Values estimated by a neural network for possibly hypothetical materials.

1. crystalline MoNb on an amorphous SiO2 substrate: ML-r²SCAN (remark: a learned potential made the glass; this method failed a lab check) effective work function 4.05 eV
2. largely disordered Lu on an amorphous Al2O3 substrate: ML-r²SCAN (remark: a learned potential made the glass; this method failed a lab check) effective work function 3.31 eV
3. Bi3Fe on amorphous HfO2: ML-r²SCAN (remark: a learned potential made the glass; this method failed a lab check) effective work function 4.37 eV
4. crystalline Ta3NbN4 on an amorphous Al2O3 substrate: ML-r²SCAN (remark: a learned potential made the glass; this method failed a lab check) effective work function 4.99 eV
5. HfTi on an amorphous Al2O3 substrate: ML-r²SCAN (remark: a learned potential made the glass; this method failed a lab check) effective work function 3.68 eV
6. Hf3Sn on an amorphous HfSiO4 substrate: ML-r²SCAN (remark: a learned potential made the glass; this method failed a lab check) effective work function 3.98 eV
7. Pt3Be on amorphous SiO2: ML-r²SCAN (remark: a learned potential made the glass; this method failed a lab check) effective work function 5.00 eV
8. PtW on an amorphous HfO2 substrate, with 2 interfacial O atoms per nm²: ML-r²SCAN (remark: a learned potential made the glass; this method failed a lab check) effective work function 4.57 eV
9. CoAu on an amorphous Al2O3 substrate, with 2 interfacial O atoms per nm²: ML-r²SCAN (remark: a learned potential made the glass; this method failed a lab check) effective work function 5.35 eV
10. MnCr on amorphous HfO2: ML-r²SCAN (remark: a learned potential made the glass; this method failed a lab check) effective work function 3.98 eV
11. crystalline TiWC2 on an amorphous ZrO2 substrate: ML-r²SCAN (remark: a learned potential made the glass; this method failed a lab check) effective work function 4.11 eV
12. crystalline Pd3Mo on an amorphous ZrO2 substrate, with 4.5 interfacial O atoms per nm²: ML-r²SCAN (remark: a learned potential made the glass; this method failed a lab check) effective work function 5.01 eV
13. La3Tl on an amorphous ZrO2 substrate: ML-r²SCAN (remark: a learned potential made the glass; this method failed a lab check) effective work function 3.57 eV
14. Ti3Be on an amorphous ZrO2 substrate, with 4.5 interfacial O atoms per nm²: ML-r²SCAN (remark: a learned potential made the glass; this method failed a lab check) effective work function 3.66 eV
15. crystalline Mo3YN4 on an amorphous ZrO2 substrate: ML-r²SCAN (remark: a learned potential made the glass; this method failed a lab check) effective work function 3.66 eV
16. CuRu on an amorphous SiO2 substrate: ML-r²SCAN (remark: a learned potential made the glass; this method failed a lab check) effective work function 4.11 eV
17. crystalline Ta3Zr on an amorphous HfO2 substrate, with 2 interfacial O atoms per nm²: ML-r²SCAN (remark: a learned potential made the glass; this method failed a lab check) effective work function 3.74 eV
18. AlTa on amorphous SiO2: ML-r²SCAN (remark: a learned potential made the glass; this method failed a lab check) effective work function 4.01 eV
19. CoOs on an amorphous HfO2 substrate, with 4.5 interfacial O atoms per nm²: ML-r²SCAN (remark: a learned potential made the glass; this method failed a lab check) effective work function 4.98 eV
20. crystalline AgIr on an amorphous HfO2 substrate, with 7 interfacial O atoms per nm²: ML-r²SCAN (remark: a learned potential made the glass; this method failed a lab check) effective work function 6.07 eV
21. largely disordered LaPd on an amorphous Al2O3 substrate: ML-r²SCAN (remark: a learned potential made the glass; this method failed a lab check) effective work function 3.31 eV
22. AuIn on an amorphous ZrO2 substrate: ML-r²SCAN (remark: a learned potential made the glass; this method failed a lab check) effective work function 4.11 eV
23. Rh3Ni on amorphous SiO2: ML-r²SCAN (remark: a learned potential made the glass; this method failed a lab check) effective work function 4.63 eV
24. largely disordered Pb3Ti on an amorphous HfO2 substrate, with 2 interfacial O atoms per nm²: ML-r²SCAN (remark: a learned potential made the glass; this method failed a lab check) effective work function 3.98 eV